Rough figures, taken from calculations and perturbed at random

hexagonal GaN, Zn at a Ga site by approximate HSE06 -> transition level above valence band (0/-1) 0.04 eV
zinc-blende ZnTe, Al on Zn's site next to interstitial H by approximate HSE06 -> +2/0 charge-state transition energy above the VBM 0.58 eV
α-Al2O3, C on Al's site next to Ti on Al's site by approximate HSE06 (remark: C_Al–Ti_Al(0) has rearranged away from the named sites) -> transition level for +2/0 relative to the VBM 3.67 eV
Hf0.5Zr0.5O2 in hafnia's polar orthorhombic form, with Hf and Zr in alternate (001) planes, Sr_Hf substitutional defect immediately neighbouring one C atom in place of a host O atom by approximate HSE06 (remark: C_O–Sr_Hf(+4) may not be converged; the host may rearrange around C_O–Sr_Hf(+2)) -> +4/+2 level, VBM-referenced 3 eV
wurtzite ZnO, Na at a site normally held by Zn in the first coordination shell of one Na atom in place of a host Zn atom by approximate HSE06 -> position of the -1/-2 level above the VBM 1.04 eV
diamond-cubic Ge [Fd-3m], nearest-neighbour pair of Al substituting for Ge and S substituting for Ge by approximate HSE06 -> +1/0 ionization level above the VBM 0.96 eV
zinc-blende BAs, As atom occupying a B site paired with Si on the B site by approximate HSE06 -> ε(+1/0) above the valence band maximum 0.64 eV
hexagonal La2O3, aluminum in place of one lanthanum atom next to a silicon atom occupying a lanthanum site by approximate HSE06 -> transition level above valence band (+2/+1) 0.28 eV
polar orthorhombic HfO2, Al on Hf's site next to Si on Hf's site by approximate HSE06 -> 0/-1 ionization level above the VBM 0.35 eV
C-type Y2O3, Ge_Y substitution beside an Al_Y substitution by approximate HSE06 -> ε(+2/+1) − E_V 0.76 eV
cuprite Cu2O, N_O-V_O pair by approximate HSE06 -> ε(0/-1) above the valence band maximum 0.84 eV
bulk hexagonal BN, N on B's site next to interstitial H by approximate HSE06 (remark: at or just beyond a band edge in HSE06) -> +2/+1 charge-state transition energy above the VBM -0.52 eV
anatase TiO2, Y on the Ti site paired with Y on the Ti site by approximate HSE06 -> transition level above valence band (-1/-2) 1.12 eV
hafnon, HfSiO4, vacant O site beside a vacant Hf site by approximate HSE06 (remark: the host may rearrange around v_Hf–v_O(+2)) -> transition level above valence band (+2/0) 1.79 eV
C [Fd-3m], Al at a site normally held by C directly beside C at an interstitial site by approximate HSE06 -> location of ε(0/-1) above the valence band edge 2.79 eV
alpha-quartz GeO2 [P3121], Al-on-Ge substitution next to Y substituting for Ge by approximate HSE06 (remark: Al_Ge–Y_Ge can rearrange into a lower defect) -> energy of the 0/-1 transition above the valence band top 2.69 eV
3C-SiC, Al on Si's site next to C on Si's site by approximate HSE06 -> 0/-1 thermodynamic level (from VBM) 0.48 eV
α-quartz SiO2, Ga at a site normally held by Si next to the Li_i defect by approximate HSE06 (remark: Ga_Si–Li_i(-2) can rearrange into a lower defect; the host may rearrange around Ga_Si–Li_i(-2); some electrons of Ga_Si–Li_i(-2) may be the host's own; Ga_Si–Li_i can rearrange into a lower defect) -> transition level above valence band (0/-2) 7.54 eV
monoclinic Ga2O3, Mo in place of one Ga atom by approximate HSE06 -> +3/+2 ionization level above the VBM 1.47 eV
monoclinic ZrO2 [P21/c], 1NN complex of Ge at a site normally held by Zr with an interstitial O atom by approximate HSE06 -> transition level above valence band (0/-2) 2.91 eV
rock-salt MgO, B on Mg's site next to Ga on Mg's site by approximate HSE06 (remark: B_Mg–Ga_Mg(-2) has rearranged away from the named sites; B_Mg–Ga_Mg(-3) has rearranged away from the named sites; the host may rearrange around B_Mg–Ga_Mg(-3); some electrons of B_Mg–Ga_Mg(-3) may be the host's own) -> thermodynamic -2/-3 level above the valence band 6.03 eV
InGaZnO4 [P2/m], O_i defect immediately neighbouring the Al-on-Ga substitution, an ordered alloy by approximate HSE06 -> +2/+1 level, VBM-referenced 0.06 eV
wurtzite AlN, Hf at a site normally held by Al and Hf at a site normally held by Al side by side by approximate HSE06 -> ε(+2/+1) − E_V 3.29 eV
silicon, Zn atom occupying a Si site beside Ge on the Si site by approximate HSE06 -> 0/-1 level relative to the VBM 0.72 eV